Estimates, from a fitted model

# ML-estimated atomic volume Ω [Å³]; ML-estimated enthalpy of formation [eV/atom]; ML-estimated thermal conductivity κ [W/(cm K)]
lithium platinum technetium oxide (Li4PtTc6O25) is 13.93, -1.54, 0.0238
Nd2C2N4O is 13.28, -1.38, 0.0298
La3PH3 is 19.61, -1.02, 0.094
samarium tantalum sulfide (SmTaS) is 20.7, -1.27, 0.122
CsMoV2HO9 is 15.14, -2.14, 0.0138
Hg2PCl2 is 24.1, -0.58, 0.0071
KRh3H6Cr2O14 is 10.76, -1.29, 0.0298
Li2InCu intermetallic is 16.00, -0.24, 0.96
GaSb0.68As0.32 is 26.4, -0.27, 0.116
sodium hafnium selenide (Na2HfSe3) is 23.8, -1.49, 0.0137
KH6C2.4Nb0.6PO7 is 11.11, -1.37, 0.0161
DyZnSn intermetallic is 22.9, -0.62, 0.101
CsSb3O12Se2 is 15.57, -1.43, 0.0243
CoH5CSeN2 is 11.05, -0.18, 0.0201
K4SI2O4 is 25.1, -1.87, 0.0087
rubidium zinc bromide (RbZnBr3) is 32.6, -1.55, 0.0053
triclinic KCdH8Nb2C4O18 [P-1, triclinic] is 11.28, -1.62, 0.0127
aluminum titanium copper silicide (Al1.95Ti0.2595Cu0.7785Si0.012) is 14.92, -0.26, 0.274
NdCuSn2 intermetallic is 23.0, -0.60, 0.188
calcium holmium germanide (Ca2HoGe2) is 25.7, -0.78, 0.0484
Eu3Tl2Si3F23 is 14.31, -3.54, 0.0177
CsSn7 is 32.1, -0.17, 0.067
La10Ba4Ag7GaO24 is 17.11, -2.70, 0.0121
niobium tin hydride (Nb3SnH) is 15.13, -0.29, 0.163
niobium tantalum selenide (Nb0.08Ta0.92Se2) is 21.8, -0.91, 0.054
Ta4YSi4 [I4/m] is 16.74, -0.65, 0.132
GdSeCl is 26.2, -2.32, 0.0138
KYbTeO is 24.3, -2.24, 0.0185
Cs3PS11Ta2 is 28.5, -1.04, 0.0073
Cd11As6O26 is 13.74, -1.53, 0.0351
BaNd2Te4 is 36.4, -1.78, 0.0103
Ba3La1.8Sm0.2B4O12 is 14.05, -3.26, 0.0180